β-Al₁.₂₅Ga₀.₇₅O₃/β-Al₁.₅Ga₀.₅O₃ heterostructure on β-Al₀.₅Ga₁.₅O₃(2̄01)
functional: an ML model of a dielectric-dependent hybrid + SOC
remark: this method failed a lab check
valence-band edge of β-Al₁.₂₅Ga₀.₇₅O₃ above that of β-Al₁.₅Ga₀.₅O₃: 0.10 eV

hexagonal B6 Ca1 Mg2 O12 (P6̄)
functional: ML-r2SCAN meta-GGA
valence-band hole effective mass: 5.2 m₀

trigonal silica (101̄0)/copper indium sulfide (110) interface, coincidence cell 2
functional: ML-r2SCAN+rVV10 with HSE06 band edges
valence-band edge of SiO₂ above that of CuInS₂: -3.27 eV

triclinic Ca1 Ga4 O14 Pt1 Sc4(110) surface (P1̄)
functional: ML-r2SCAN meta-GGA
surface formation energy: 1.09 J/m²